Estimated by a model fitted to DFT

estimated HSE06 predicts that Mn on the In sublattice adjacent to the F interstitial in bixbyite In2O3 [Ia-3] (remark: shallow levels aren't counted) has a thermodynamic charge transition level (0/-1) from the valence band of 1.87 eV.
surrogate HSE06 predicts that Ga on Sn's site next to interstitial Cl in litharge-type SnO has a binding energy for Ga_Sn(-1) + Cl_i(+1) → Ga_Sn–Cl_i(0) of 0.75 eV.
surrogate HSE06 gives the Nb_Zn–V_Zn complex [-2] in zinc-blende ZnTe a migration barrier of 1.57 eV.
ML-HSE06 gives Ni replacing a Zr atom paired with the Zr vacancy in monoclinic ZrO2 [P21/c] a fixed-charge binding energy for Ni_Zr(0) + v_Zr(0) → Ni_Zr–v_Zr(0) of 0.95 eV.
surrogate r2SCAN gives interstitial Ca atoms carrying total charge +2 in GaP [F-43m] (zinc-blende) a migration barrier of 1.47 eV.
ML-HSE06 predicts that the nearest-neighbour configuration of In substituting for Sn and As at a site normally held by O in rutile SnO2 has a binding energy of the complex formed via As_O(0) + In_Sn(-1) → As_O–In_Sn(-1) of 0.24 eV.
estimated HSE06 gives Sc at a site normally held by Si paired with the Hf_Si substitutional defect at nearest-neighbour distance in 4H-SiC [P63mc] a binding energy (positive if they attract) (Fermi level at mid-gap) of -0.01 eV.
estimated HSE06 gives Ge on Sr's site next to Nb on Sr's site in tetragonal SrTiO3 [I4/mcm] an association energy for Ge_Sr(0) + Nb_Sr(+3) → Ge_Sr–Nb_Sr(+3) of 0.36 eV.